Task: estimate the ML model of a dielectric-dependent hybrid+SOC result for KTaO3/PbZrO3 on a (001) NaNbO3 substrate (remark: this method failed a lab check).
Answer: conduction band discontinuity ΔEc (positive if higher in PbZrO3) 0.42 eV

Task: estimate the ML model of a dielectric-dependent hybrid+SOC result for La0.5Bi0.5Al0.25Sc0.75O3/Ba0.5Sr0.5Hf0.25Ti0.75O3 on KTaO3(001) (remark: this method failed a lab check).
Answer: conduction band discontinuity ΔEc (positive if higher in Ba0.5Sr0.5Hf0.25Ti0.75O3) -1.08 eV